Rough figures, taken from calculations and perturbed at random.

In approximate HSE, the metastable (-/0) acceptor level above the valence band associated with the Ag_Cd–V_Te complex in cubic CdTe is about 0.67 eV.
The metastable (2+/3+) triple donor level above the valence band that approximate HSE assigns to the S_O–O_i complex in m-HfO2 (remark: S_O–O_i(+2) has rearranged away from the named sites) is about 0.9 eV.
For reference, the approximate r²SCAN metastable (2-/-) double acceptor level above the valence band for an O_i center in monoclinic HfO2 is 0.93 eV.
For the C_O–Ta_Hf complex in polar orthorhombic HfO2 (Pca2_1), the metastable (0/+) donor level above the valence band at the approximate r²SCAN level of theory is about 1.73 eV.
The approximate r²SCAN number for the metastable (-/0) acceptor level above the valence band of the Al_Si–H_i complex in β-Si3N4 is about 3.81 eV.
Applied to the Ge_Al–V_Al complex in corundum (Al2O3) (remark: Ge_Al–v_Al can rearrange into a lower defect), approximate r²SCAN gives the metastable (3-/2-) triple acceptor level above the valence band as about 6.46 eV.
The metastable (-/0) acceptor level above the valence band for the C_O–In_Hf complex in m-HfO2, according to approximate HSE, is about 3.4 eV.
